cubic potassium hexaiodotellurate (#225) was studied in ML-r2SCAN+rVV10, where its spacing of the two lowest CBs equals 1.04 eV.
triclinic Ca3V2TcAt3O12 (#2) was studied in ML-r2SCAN+rVV10, where its spacing of the two lowest CBs equals 0.20 eV.
Within ML-r2SCAN+rVV10, orthorhombic TlPbI2Cl (#63) is found to have a spacing of the two lowest CBs of 0.25 eV.
hexagonal Sr3LuB9O18 (#176) was studied in ML-r²SCAN, where its spacing of the two lowest CBs equals 0.72 eV.
Li3Ho4F15 (Pmma) was studied in ML-r²SCAN, where its spacing of the two lowest CBs equals 0.19 eV.
KAlP (C2/m) was studied in ML-r²SCAN, where its spacing of the two lowest CBs equals 1.02 eV.
triclinic yttrium selenite (#2) was studied in ML-r²SCAN, where its spacing of the two lowest CBs equals 0.15 eV.
Within ML-r²SCAN, ZnSeO4 (Cmcm) is found to have a spacing of the two lowest CBs of 2.16 eV.
Within ML-r2SCAN+rVV10, MgGaAlSnAs4 (I-4) is found to have a spacing of the two lowest CBs of 0.44 eV.
Within ML-r²SCAN, hexagonal LaGd2B3C3O3 (#186) is found to have a spacing of the two lowest CBs of 0.13 eV.
monoclinic C9H19O4NbGe (#4) was studied in ML-r2SCAN+rVV10, where its spacing of the two lowest CBs equals 0.00 eV.
Within ML-r²SCAN, triclinic CuPtAsS2 (#2) is found to have a spacing of the two lowest CBs of 0.35 eV.
Within ML-r2SCAN+rVV10, triclinic C11H12Br2P2OSe2 (#2) is found to have a spacing of the two lowest CBs of 0.07 eV.
monoclinic C15H14BrN2O3Ta (#7) was studied in ML-r2SCAN+rVV10, where its spacing of the two lowest CBs equals 0.00 eV.
triclinic AgCl4 (#1) was studied in ML-r2SCAN+rVV10, where its spacing of the two lowest CBs equals 0.92 eV.
orthorhombic PbZn4WTeO10 (#62) was studied in ML-r²SCAN, where its spacing of the two lowest CBs equals 0.02 eV.
monoclinic HfZrCl8 (#9) was studied in ML-r2SCAN+rVV10, where its spacing of the two lowest CBs equals 0.01 eV.
Within ML-r2SCAN+rVV10, AgCd2GaSe4 (I-42m) is found to have a spacing of the two lowest CBs of 2.12 eV.
Within ML-r2SCAN+rVV10, tetragonal Ga5As4P (#115) is found to have a spacing of the two lowest CBs of 0.11 eV.
Within ML-r2SCAN+rVV10, monoclinic PtSiF6 (#12) is found to have a spacing of the two lowest CBs of 2.27 eV.
Within ML-r2SCAN+rVV10, BaPtSe2S4 (P-1) is found to have a spacing of the two lowest CBs of 0.45 eV.
Within ML-r²SCAN, monoclinic Ac2(SO4)3 (#15) is found to have a spacing of the two lowest CBs of 0.18 eV.
Within ML-r2SCAN+rVV10, orthorhombic AcSeBr (#62) is found to have a spacing of the two lowest CBs of 0.53 eV.
Within ML-r²SCAN, cubic Rb2SrPuO6 (#225) is found to have a spacing of the two lowest CBs of 0.55 eV.
Within ML-r²SCAN, monoclinic KCuZnS2 (#13) is found to have a spacing of the two lowest CBs of 0.24 eV.
Within ML-r²SCAN, tetragonal Cs8Nb3As3O19 (#87) is found to have a spacing of the two lowest CBs of 0.10 eV.
Within ML-r2SCAN+rVV10, monoclinic Rb3Au2Br11 (#14) is found to have a spacing of the two lowest CBs of 0.01 eV.
Within ML-r²SCAN, orthorhombic BiPSe (#46) is found to have a spacing of the two lowest CBs of 0.30 eV.
Within ML-r2SCAN+rVV10, orthorhombic ZnSb2O3Br2 (#62) is found to have a spacing of the two lowest CBs of 0.00 eV.
Within ML-r²SCAN, ZnSF (C2) is found to have a spacing of the two lowest CBs of 1.35 eV.
Y4TaAg3Te2O16 (P-43n) was studied in ML-r²SCAN, where its spacing of the two lowest CBs equals 0.60 eV.
orthorhombic Ta3O7F (#62) was studied in ML-r²SCAN, where its spacing of the two lowest CBs equals 0.04 eV.